Estimates for ideal, clean interfaces

ML-r²SCAN+rVV10 predicts that Ti(0001) on ZrC(001) (rock salt structure) (remark: this method has passed no lab check, and failed one on pairs that react) has a work of separation of 3.53 J/m². ML-r²SCAN+rVV10 gives P6₃/mmc Ti₃AlC₂(0001) grown on Im3̄m Nb(111) a work of separation of 3.74 J/m². ML-r²SCAN+rVV10 predicts that Fd3̄m Pd₁₃Te₃(111) grown on Cmcm TaB(001) has a work of separation of 4.51 J/m². ML-r²SCAN+rVV10 predicts that Fm3̄m BaS(100) grown on Fm3̄m SrSe(100) has a work of separation of 0.95 J/m². ML-r²SCAN+rVV10 predicts that R3̄m SrSn₂As₂(0001) grown on Im3̄m K(111) has a work of separation of 0.65 J/m². ML-r²SCAN+rVV10 gives Cmcm ScGe₂(010) grown on Cmce P(010) (remark: this method failed a lab check: work of separation) a work of separation of 1.46 J/m². ML-r²SCAN+rVV10 predicts that Pnma IrSi(011) grown on R3̄m NaInS₂(101̄1) (remark: this method failed a lab check: work of separation) has a work of separation of 0.85 J/m². ML-r²SCAN+rVV10 gives I-42d MgSiAs2(110) on P63mc BeO(10-10) a work of separation of 0.98 J/m².